Machine-learning estimates, not calculations

When Nb on Hf's site next to Ta on Hf's site in monoclinic HfO2 (P21/c) is calculated with ML-HSE06, the association energy (Nb_{Hf}^- + Ta_{Hf}^0 → (Nb_{Hf}–Ta_{Hf})^-, energy released on pairing) is 0.14 eV.